Rough figures, taken from calculations and perturbed at random.

In the case of the tetragonal niobium arsenide (001)/orthorhombic ruthenium diantimonide (101) contact (remark: this method failed a lab check: a barrier's change between two metals on one substrate), the Schottky barrier height for electrons from approximate r2SCAN+rVV10 with HSE06 band edges is about 0.13 eV.
Turning to I4/mmm MoSi2(001) on F-43m ScNiBi(100) (remark: this method failed a lab check: a barrier's change between two metals on one substrate), the approximate r2SCAN+rVV10 with HSE06 band edges Schottky barrier height for electrons amounts to 0.3 eV.
Approximate r2SCAN with HSE06 band edges predicts the Schottky barrier height for electrons for the HfIr₃/aluminum nitride (101̄0) metal-semiconductor junction (remark: this method failed its lab check) to be 2.6 eV.
The entry for PdZn on Cd2SeTe(001) (remark: this method failed its lab check) records the approximate r2SCAN with HSE06 band edges Schottky barrier height for electrons as 0.17 eV.
The approximate r2SCAN with HSE06 band edges functional places the Schottky barrier height for electrons for the zirconium nitride/indium phosphide (110) metal-semiconductor junction (remark: this method failed a lab check: a barrier's change between two contacts on one III–V crystal; this method failed a lab check: a barrier's change between two nitrides or other such compounds on Si or Ge) at 0.09 eV.
Turning to Si₀.₇Mg₀.₃O₁.₀₃N₀.₄₄ on top of 1L-MoS₂ (remark: a learned potential made the glass; this method failed its lab check), the approximate r2SCAN with hybrid band edges electron tunneling barrier amounts to 2.6 eV.
What does approximate r2SCAN+rVV10 with HSE06 band edges give for the Schottky barrier height for electrons of Fm-3m Ag(111) on Cm ScAl3N4(010) [wurtzite (11-20)] (remark: this method failed a lab check: a barrier's change between two metals on one substrate)? 2.74 eV.
Using approximate r2SCAN with HSE06 band edges, we find that the Schottky barrier height for electrons for HfRu on GaSb(001) (remark: this method failed its lab check) is about 0.50 eV.
The short answer is that the approximate r2SCAN with HSE06 band edges Schottky barrier height for electrons for the ScIn₃/zinc oxide (0001̄) metal-semiconductor junction (remark: this method failed its lab check) is 1.3 eV.
The approximate r2SCAN with HSE06 band edges value of the Schottky barrier height for electrons for the Rh₃Te₂/indium phosphide (100) metal-semiconductor junction (remark: this method failed its lab check) is 0.76 eV.
Checked the approximate r2SCAN with HSE06 band edges Schottky barrier height for electrons for the magnesium/zinc oxide (101̄0) metal-semiconductor junction (remark: this method failed its lab check) and got about 0.1 eV.
Checked the approximate r2SCAN+rVV10 with HSE06 band edges Schottky barrier height for electrons for the silver(100)/1L-SnS₂ junction (remark: this method failed a lab check: a barrier's change between two contacts, against spectra) and got 0.0 eV.
When the hexagonal chromium aluminum carbide (101̄0)/monoclinic gallium oxide (100) contact (remark: this method failed a lab check: a barrier's change between two metals on one substrate) is treated with approximate r2SCAN+rVV10 with HSE06 band edges, the Schottky barrier height for electrons is about 0.0 eV.
In approximate r2SCAN+rVV10 with HSE06 band edges, the Schottky barrier height for electrons associated with monolayer ZrSe3 on ZrTe2 (remark: this method failed a lab check: a barrier's change between two contacts, against spectra) is about 0.7 eV.
The approximate r2SCAN+rVV10 with HSE06 band edges prediction for the Schottky barrier height for electrons of Cu(111) on LaAlO3(10−10) (rhombohedral perovskite structure) is 1.7 eV.
The entry for the tungsten/cadmium selenide (0001̄) metal-semiconductor junction (remark: this method failed a lab check: a barrier's change between two contacts on one III–V crystal; this method failed a lab check: a barrier's change between two nitrides or other such compounds on Si or Ge) records the approximate r2SCAN with HSE06 band edges Schottky barrier height for electrons as 0.2 eV.
For the titanium aluminum carbide 312/indium arsenide (100) metal-semiconductor junction (remark: this method failed its lab check), the approximate r2SCAN with HSE06 band edges Schottky barrier height for electrons is -0.57 eV.
